Machine-learning estimates, not calculations

## zinc-blende GaAs, Mn<sub>i</sub>-Si<sub>As</sub>
ML-predicted HSE results
remark: shallow levels aren't counted
(0/−1) acceptor level below the conduction band: 0.07 eV

## beta-Si<sub>3</sub>N<sub>4</sub>, Mg<sub>Si</sub>-La<sub>Si</sub>
ML-HSE results
remark: shallow levels aren't counted
(−1/−2) double acceptor level below the conduction band: 4 eV

## C in Fd-3m, Ru<sub>C</sub>-B<sub>C</sub>
ML-estimated HSE results
remark: shallow levels aren't counted
(0/−1) acceptor level below the conduction band: 0.85 eV

## 4H-SiC in P63mc, Sc on C's site next to vanadium (V, which isn't a vacancy) on Si's site
ML-HSE results
remark: shallow levels aren't counted
(+1/0) donor level below the conduction band: 2.01 eV

## rutile SnO<sub>2</sub> in P4<sub>2</sub>/mnm, Vac<sub>Sn</sub>-C<sub>O</sub>
surrogate HSE results
remark: shallow levels aren't counted
(+2/0) transition level below the conduction band: 0.34 eV

## monoclinic ZrO<sub>2</sub> in P2<sub>1</sub>/c, Mg<sub>Zr</sub>-I<sub>O</sub>
surrogate HSE results
remark: shallow levels aren't counted
(−1/−2) double acceptor level below the conduction band: 0.03 eV

## h-BN in P63/mmc, In on B's site next to Sr on B's site
ML-estimated HSE results
remark: shallow levels aren't counted
(+1/0) donor level below the conduction band: 3.79 eV

## rutile GeO<sub>2</sub>, Mg<sub>Ge</sub>-Li<sub>Ge</sub>
ML-predicted HSE results
remark: shallow levels aren't counted
(−1/−2) double acceptor level below the conduction band: 2.19 eV

## cubic BAs in F-43m, O<sub>i</sub>-Na<sub>B</sub>
estimated HSE results
remark: shallow levels aren't counted
(−1/−2) double acceptor level below the conduction band: 0.58 eV

## cubic Sc<sub>2</sub>O<sub>3</sub> in Ia-3, O<sub>i</sub>-Zn<sub>Sc</sub>
estimated HSE results
remark: shallow levels aren't counted
(+1/0) donor level below the conduction band: 4.52 eV

## B4 ZnO, Zr<sub>Zn</sub>-Ta<sub>Zn</sub>
surrogate HSE results
remark: shallow levels aren't counted
(+5/+4) transition level below the conduction band: 1.31 eV

## corundum (Al<sub>2</sub>O<sub>3</sub>), Cu<sub>i</sub>-Si<sub>Al</sub>
ML-predicted HSE results
remark: shallow levels aren't counted
(+2/0) transition level below the conduction band: 2.23 eV